Values estimated by a neural network for materials that may not exist (not first-principles results).

ML-r2SCAN+rVV10 run on rhodium(111) in contact with fluorite-structured thorium dioxide (111) (remark: this method failed a lab check) finished: work of separation = 1.42 J/m²
ML-HSE run on Pt₇Ni₃Co₅ (Cmmm, #65) finished: estimated band gap = 0.00 eV
ML-r2SCAN with HSE06 band edges run on Be₄NaP₃ (Cmcm, #63), Cr_{Na} defect (remark: further charges may be stable) finished: transition level above valence band (0/-1) = 1.38 eV
ML-r2SCAN+rVV10 run on (011̄1) Mo₄MnCoNiB₇As₇SeS₇Cl₆ surface (P3, #143) finished: surface energy = 1.07 J/m²